Machine-learning estimates for possibly hypothetical materials (not simulated directly)

ML-HSE06 hybrid DFT run on trigonal Ba₅Pa₄O₁₅ [P3̄c1, trigonal] finished: estimated band gap = 4.82 eV
ML-HSE06 hybrid DFT run on triclinic K₅GeO₃(NH)(NH₂) [P1, triclinic] finished: estimated band gap = 3.46 eV